However they are worded, all statements below give machine-learned estimates of the named method's results, not calculations or measurements. Some random noise has been added.

Applied to Al at an interstitial site held at a vacancy decorated with one Ga on adjacent substitutional sites in Ge, ML-predicted HSE06 gives the trap binding energy (last interstitial only, all species neutral, positive if trapped) as 5.5 eV.
Within ML-predicted r2SCAN, the energy of segregation (dopant at the optimal interface site minus dopant in the semiconductor) for interstitial Na at the plane of contact between ScAl3 and SiGe(001) (remark: an idealized interface) comes to about -1.7 eV.
Note that the ML-predicted HSE06 neutral-pair binding energy (positive when the pair is more stable than its separate neutral parts) for the nearest-neighbour pair of Br occupying one O site and the Zn interstitial in bixbyite In2O3 is -0.35 eV.
Checked the ML-predicted r2SCAN dopant segregation energy (positive if the dopant prefers the semiconductor interior to every interface site) for an interface between ScSi and SiGe(110) containing the Sb-on-Si substitution (remark: an idealized interface) and got -1.92 eV.
Result for the In_Si substitutional defect at the interface of Si(110) with an overlayer of HfZn2 (relaxed from COD 7221109) (remark: an idealized interface), ML-predicted r2SCAN level, solute segregation energy (energy with the dopant at its preferred interface site less that with it in the semiconductor): -1.6 eV.
When an interstitial Al atom immediately neighbouring an extra Cl atom between lattice sites in Si (Fd-3m) is treated with ML-predicted HSE06, the neutral-pair binding energy is 0.6 eV.
Question: For a single Te atom replacing Si at the interface between WB and Si(001) (remark: an idealized interface), what is the minimum segregation energy (interface minus semiconductor interior, at the most favourable site) in ML-predicted r2SCAN? Answer: -1.6 eV.
